Approximate values from a learned model for possibly hypothetical materials (not simulated directly)

[ML-r2SCAN] Au6Bi2C (P-62m, No. 189): plasma frequency ω_p = 4.36 eV
[ML-r2SCAN] Ag35Th (P-6m2, No. 187): predicted E_g = 0.00 eV
[ML-HSE06] ordered Bi2Se1.5S1.5 (R3m, No. 160), (11-20) facet, from the bulk band edges: ionization potential = 5.41 eV
[ML-r²SCAN+rVV10 with HSE06 band edges] P-3m1 La2O2S(0001) on Fd-3m Ge(100): VBO (La2O2S − Ge) = -2.75 eV
[ML-r2SCAN] Y2IrOs3Zn4 (P-4m2): plasma frequency ω_p = 3.29 eV
[ML-r²SCAN+rVV10] HfIn2O5 (Pnma, No. 62): bulk modulus B = 186 GPa
[ML-r2SCAN] CeCu6O24Ti4W4 (Pmm2, No. 25): formation enthalpy = -2.26 eV per atom
[an ML model of a dielectric-dependent hybrid + spin-orbit coupling] junction between BaTiO3 and BiScxLu1−xO3 (x = 0.5) on a (001) Ba0.5Pb0.5TiO3 substrate (remark: this method failed a lab check): VBO (BaTiO3 − BiSc0.5Lu0.5O3) = -0.82 eV
[ML-r²SCAN with HSE06 band edges] TiS/4H-SiC(0001) stack (remark: this method failed a lab check): n-type SBH = 0.63 eV
[ML-r²SCAN, quasi-harmonic to first order] Nb2AlC3 (P-3m1): mean linear thermal expansion coefficient at 300 K from r2SCAN = 7.0 10⁻⁶/K
[ML-r²SCAN+U] Ca2Mn3O8 (P63mc): conduction-band effective mass = 2.02 mₑ
[ML-HSE06] non-crystalline Si–Sr–Mg–O (25.7 at.% Si, 7.8 at.% Sr, 3.7 at.% Mg and 62.8 at.% O) (remark: a learned potential made the glass): predicted bandgap with tail states = 5.45 eV
[ML-r2SCAN] O4ScV (P2/c, No. 13), (011) facet, from the bulk band edges: ionization potential = 7.60 eV
[ML-r2SCAN] non-crystalline Hf–Si–Ca–O (19.5 at.% Hf, 12 at.% Si, 2.7 at.% Ca and 65.8 at.% O) (remark: a learned potential made the glass): total dielectric constant (electronic + ionic) = 11.8
[an ML model of a dielectric-dependent hybrid + spin-orbit coupling] junction between β-AlGaO3 and β-(AlxIn1−x)2O3 (x = 0.75) on a (010) β-AlIn0.5Ga0.5O3 substrate (remark: this method failed a lab check): VBO (β-AlGaO3 − β-Al1.5In0.5O3) = 0.27 eV
[ML-r²SCAN+rVV10 with HSE06 band edges] Al2SiO5(001) (andalusite structure)–Ba(110) interface: n-type SBH = 1.94 eV
[ML-r²SCAN+rVV10] non-crystalline LaBCH (atomic ratio La:B:C:H = 26:31:28:15, mass density 1.778 g cm⁻³) (remark: a learned potential made the glass): elastic modulus (E) = 73 GPa
[ML-RPBE] Sr2PdAl3 (P63/mmc), (11-20) surface: H adsorption energy (RPBE) = -0.43 eV
[ML-r²SCAN+rVV10 with HSE06 band edges] LiF(110) (rock salt structure)–Sb(0001) interface: n-type SBH = 6.35 eV
[ML-r2SCAN] Mn (I-43m, No. 217), dilute solid solution of sulfur: E_sol relative to the pure solute element = -0.59 eV
[ML-r²SCAN, quasi-harmonic to first order] Nb3Pd3Sb4 (I-43d, No. 220): mean linear thermal expansion coefficient at 300 K from r2SCAN = 11.0 10⁻⁶/K
[ML-r²SCAN with HSE06 band edges] LiAc2AgO4 (P21), O vacancy, in the growth that favours it most (remark: further charges may be stable): formation energy with the Fermi level at midgap = 2.36 eV
[ML-r2SCAN] CoTaV6 (Pm-3, No. 200): predicted E_g = 0.00 eV
[ML-HSE06] Mn3Sb4(Si2H4)2(OH)2S8 (P-1), (21-1) surface, from the bulk band edges: ionization potential = 5.85 eV